Machine-learning estimates, not calculations

[ML-estimated HSE06] gallium(III) nitride, La_Ga-C_N complex (remark: shallow levels aren't counted): transition level above valence band (+5/+3) = 0.23 eV
[surrogate HSE06] rhombohedral LAO, Sr_La-Ag_Al complex (remark: shallow levels aren't counted): transition level above valence band (0/-1) = 0.51 eV
[ML-HSE06] fluorite calcium fluoride, Na_Ca-C_F complex (remark: shallow levels aren't counted): transition level above valence band (+1/0) = 4.82 eV
[ML-predicted HSE06] cubic diamond (carbon), O_i-Ge_C complex (remark: shallow levels aren't counted): transition level above valence band (+1/0) = 0.24 eV
[estimated HSE06] zinc blende ZnS, Ga_Zn-Br_S complex (remark: shallow levels aren't counted): transition level above valence band (+2/0) = 2.35 eV
[surrogate HSE06] 4H-silicon carbide (P63mc), vanadium incorporated on the C sublattice paired with Al incorporated on the Si sublattice (remark: shallow levels aren't counted): transition level above valence band (0/-1) = 2.58 eV
[ML-HSE06] h-boron nitride, V_N-Ag_B complex (remark: shallow levels aren't counted): transition level above valence band (0/-1) = 1.99 eV
[surrogate HSE06] hexagonal La2O3 (P-3m1), Mg on La's site next to a vacancy of O (remark: shallow levels aren't counted): transition level above valence band (0/-1) = 4.47 eV